Approximate values: calculated results with some random noise added.

The approximate r²SCAN (VASP, relaxed) value of the shift of the electron barrier for a-Co0.50Si0.50/Si interface model 2 with P_Si in plane 2 (site 1, 4 Si in the first shell) is -0.3 eV.
Estimated transition level above valence band (+4/+1) for the N–Si complex (NO–SiAl) in rhombohedral LaAlO3 (R-3c) (approximate r2SCAN meta-GGA): 0.39 eV.
The short answer is that the approximate PBE0 transition level above valence band (0/-1) for Zn on Ga's site in InGaZnO4 (P2/m, an ordered alloy) is about 0.27 eV.
Next is monolayer molybdenum disulfide stacked on monolayer zirconium trisulfide (remark: this method failed a lab check: barrier for holes), where approximate r²SCAN+rVV10 with HSE06 band edges puts the hole barrier from the lower sheet into the upper at -0.3 eV.
Entry for largely disordered CrSr on amorphous ZrO2 with 4.5 O/nm² between them (remark: a learned potential made the glass): approximate r2SCAN meta-GGA unrelaxed work of separation = 3.3 J/m².
The entry for substitutional P on the As site at the In0.25Ga0.75As/GaAs(001) interface (1.56 × 10¹⁴ atoms per square centimeter) records the approximate r2SCAN meta-GGA segregation energy (from the interior of In0.25Ga0.75As) as about 0.02 eV.
In this work, the segregation energy (from the interior of In0.25Ga0.75As) for O in place of As at the interface of In0.25Ga0.75As on GaAs(001) (1.56×10¹⁴ per cm²) at the approximate HSE06 hybrid DFT level is 0.0 eV.
The short answer is that the approximate HSE06 hybrid DFT transition level above valence band (0/-2) for Cl on O's site next to N on O's site in α-Al2O3 (R-3c) (remark: the host may rearrange around Cl_O–N_O(-2); at or just beyond a band edge in HSE06) is about 8.36 eV.
Based on approximate HSE06 + spin-orbit coupling, the hole barrier from the first layer into the second for the junction between Al0.125Ga0.875Sb and In0.5Ga0.5As, pseudomorphic on AlP0.375Sb0.625(001) is estimated at 0.7 eV.
For the top of the highest hop in which the guest moves of Ti migration by the vacancy mechanism in Ir (Fm-3m, fcc, on Ir's site, paired with a vacancy of Ir), approximate r2SCAN meta-GGA yields 1.2 eV.
The approximate HSE06 hybrid DFT prediction for the binding energy (positive if they attract) (between neutral defects) of the Fe–Mg complex (FeGa–MgGa) in beta-Ga2O3 (C2/m) is 0.25 eV.
Approximate r2SCAN meta-GGA binding energy (positive if they attract) (N_O(-1) + Zr_Ga(+1) → N_O–Zr_Ga(0)) for the N–Zr complex (NO–ZrGa) in β-Ga2O3 (C2/m): 0.2 eV.
As for the Mg–S complex (MgHf–SO) in m-HfO2 (remark: Mg_Hf–S_O(+4) may not be converged), the transition level below conduction band (+4/+2) with approximate HSE06 hybrid DFT comes out at 4.5 eV.
Going by approximate r²SCAN+rVV10 with HSE06 band edges, the electron barrier for a hexagonal thallium(0001)/cubic zinc gallate (111) Schottky contact (remark: this method failed a lab check: a barrier's change between two metals on one substrate) should be 1.12 eV.
